compound; symmetry; theory; phonon-limited resistivity at 300 K [μΩ cm]
Ce₅Ti₁₅Fe₄N₂₄; C2/m; ML-PBEsol; 110
Gd₃CoO; I4/m; ML-PBEsol; 110
CaPd; Cmcm; ML-r2SCAN; 13.7
MgPdSi; Pnma; ML-r2SCAN; 20.0